ML-DFT (r2SCAN) gives the neutral iron vacancy (VFe) in Fe-Ag-Pd-Rh compound Fe₁₂Ag₄Pd₆Rh (No. 69) (Fe-rich) an E_f of 1.02 eV.
ML-r²SCAN+rVV10 gives the neutral phosphorus vacancy (VP) in TiBa₂SiP₄ (No. 5) (P-rich) an E_f of 2.16 eV.
ML-DFT (r2SCAN) predicts that the neutral selenium vacancy (VSe) in lanthanum yttrium selenide LaYSe₃ (No. 63) (Se-rich) has an E_f of 3.44 eV.
ML-DFT (r2SCAN) gives the neutral oxygen vacancy (VO) in MoBiO₄F (No. 14) (O-rich) an E_f of 4.04 eV.